Approximate values from a learned model for known or invented materials:

Crystal, Symmetry, System, Method, Remark, Result
Al0.75Ga0.25N/In0.1875Al0.8125N on Mg0.1875Zn0.8125O(0001), -, -, ML-HSE06 with spin–orbit coupling, this method failed a lab check, hole barrier from the first layer into the second -0.03 eV
HoIr₄Zr₂, Pnma, (210) surface plane, ML-DFT-r2SCAN, -, surface energy 2.00 J/m²
Y₅₆Fe₂₂B₁₃Lu₉ metallic glass, -, -, ML-DFT-r2SCAN, a learned potential made the glass; the modulus is about 15% above a fully relaxed glass's, Young's modulus 45.7 GPa
RuSi, Pm-3m, "Si and Ru on each other's sites, charge: 0", ML-DFT-r2SCAN, -, energy to exchange two nearby atoms 4.23 eV
IrH₂, R-3m, (10-14) surface plane, ML-RPBE, -, adsorption energy of H by RPBE -0.14 eV
CaPt₅V₂O₁₂, Pn-3, (100) surface plane, ML-DFT-r2SCAN, -, surface energy 1.28 J/m²
Sc₂Te₃, C2/c, (021) surface plane, ML-DFT-r2SCAN, -, surface energy 0.39 J/m²
hexagonal Ti(0001) on tetragonal AgIn₅Se₈(001), -, -, ML-r²SCAN+rVV10 with HSE06 band edges, this method failed a lab check, electron barrier 0.66 eV
"junction between In₀.₆₂₅Al₀.₃₇₅As and AlAs₀.₅Sb₀.₅, strained to GaSb (001)", -, -, ML-HSE06 with spin–orbit coupling, this method failed a lab check, electron barrier from the first layer into the second 0.60 eV
"junction between Al₀.₅₆₂₅Ga₀.₄₃₇₅N and Mg₀.₂₅Zn₀.₇₅O, strained to GaN (10−10)", -, -, ML-HSE06 with spin–orbit coupling, this method failed a lab check, hole barrier from the first layer into the second -0.16 eV
a-Te₄₂Ag₁₈Sn₄₀, -, -, ML-r²SCAN+rVV10, a learned potential made the glass, density 6.46 g/cm³
AgNb₄O₉(AsO₄), Cmcm, (010) surface plane, ML-DFT-r2SCAN, -, surface energy 0.63 J/m²
Zn4P6N12S, I-43m, Cl on S's site, ML-DFT-HSE06, further charges may be stable, transition level above valence band (0/-1) 4.54 eV
SiO₂ with a Co metal gate, -, -, ML-DFT-r2SCAN, a learned potential made the glass; this method failed a lab check, effective work function 4.24 eV
Hf₃CoC, Cmcm, -, ML-DFT-r2SCAN, -, shear modulus 91 GPa
hexagonal ZrNi₃(10-11) on tetragonal LaCuOSe(100), -, -, ML-r²SCAN+rVV10 with HSE06 band edges, this method failed a lab check, electron barrier 1.38 eV
Hg₃CdZn₄Se₈, P-4, -, ML-r²SCAN+rVV10, -, formation energy -0.58 eV per atom
TaRu₄Al₃, P4/mmm, -, ML-DFT-r2SCAN, -, estimated band gap 0.00 eV
AgNiVO4, R-3, -, ML-r²SCAN+rVV10, -, formation energy -1.69 eV per atom
a-SiO₂/a-HfO₂ heterostructure with a ternary oxide interlayer of 75 cation% Mg and 25 cation% Tl, -, -, ML-DFT-r2SCAN, a learned potential made the glass; this method failed a lab check; the HfO2 is largely crystalline, threshold shift -0.613 V
La₃Ga₂Ge₄, C2/m, "Ge vacancy hopping, path: the easiest", ML-r²SCAN on a learned potential's paths, -, migration barrier 0.66 eV
Mg₈Ir₂Pt₃Au₃, P-6m2, (10-13) surface plane, an ML model of the study of adsorption in HSE06 (starting from r²SCAN's structures), -, adsorption energy of O by HSE06 -0.54 eV
CaNiAl, Pbcm, "neutral vacant Ca site (VCa), Ca-rich", ML-DFT-r2SCAN, -, formation energy 2.16 eV
BiPd on amorphous HfO2, -, -, ML-DFT-r2SCAN, a learned potential made the glass; this method failed a lab check, effective work function 4.44 eV